# ML estimates for possibly hypothetical materials (not first-principles results)

With ML-r2SCAN shifted to the HSE06 gap, we obtain for ZnGeF4 (P1) an absorption coefficient at 589 nm from direct transitions of 0.0 per μm.
Calculations on C15H12Br4O4 (P-1) with ML-r2SCAN+rVV10 shifted to the HSE06 gap yield an absorption coefficient at 589 nm from direct transitions of 0.0 per μm.
With ML-r2SCAN+U+rVV10 shifted to the HSE06 gap, we obtain for (PH4)2VOF4 (Pna21) an absorption coefficient at 589 nm from direct transitions of 0.0 per μm.
With ML-r2SCAN+rVV10 shifted to the HSE06 gap, we obtain for AgBaUTe3 (Cmcm) an absorption coefficient at 589 nm from direct transitions of 9.5 per μm.
With ML-r2SCAN+rVV10 shifted to the HSE06 gap, we obtain for GdY7TeS7I8 (P1) an absorption coefficient at 589 nm from direct transitions of 0.0 per μm.
Calculations on Sr2ZnPN (P21/m) with ML-r2SCAN+rVV10 shifted to the HSE06 gap yield an absorption coefficient at 589 nm from direct transitions of 0.5 per μm.
Calculations on C6H6IKO4S (P21/c) with ML-r2SCAN+rVV10 shifted to the HSE06 gap yield an absorption coefficient at 589 nm from direct transitions of 0.0 per μm.
Calculations on C12H21ClV2O (P-1) with ML-r2SCAN+rVV10 shifted to the HSE06 gap yield an absorption coefficient at 589 nm from direct transitions of 0.0 per μm.
Calculations on H16Se7S2O7 (P1) with ML-r2SCAN+rVV10 shifted to the HSE06 gap yield an absorption coefficient at 589 nm from direct transitions of 0.0 per μm.
Calculations on SrBi4Ti4O15 (Cmc21) with ML-r2SCAN shifted to the HSE06 gap yield an absorption coefficient at 589 nm from direct transitions of 0.0 per μm.
Calculations on FrCa(NH2)2 (P6222) with ML-r2SCAN shifted to the HSE06 gap yield an absorption coefficient at 589 nm from direct transitions of 0.0 per μm.
With ML-r2SCAN+U+rVV10 shifted to the HSE06 gap, we obtain for LiGeCl3 (P21/m) an absorption coefficient at 589 nm from direct transitions of 0.0 per μm.
Calculations on Pb2HgO2IBr (Cm) with ML-r2SCAN shifted to the HSE06 gap + spin-orbit coupling yield an absorption coefficient at 589 nm from direct transitions of 0.0 per μm.
With ML-r2SCAN+rVV10 shifted to the HSE06 gap, we obtain for Sr5Pr2PbSe2Br14 (P1) an absorption coefficient at 589 nm from direct transitions of 0.0 per μm.
With ML-r2SCAN+rVV10 shifted to the HSE06 gap, we obtain for C13H8ZnN7S (P21/m) an absorption coefficient at 589 nm from direct transitions of 0.0 per μm.
With ML-r2SCAN shifted to the HSE06 gap, we obtain for Zn7O2(AsO6)(AsO4) (Imma) an absorption coefficient at 589 nm from direct transitions of 0.0 per μm.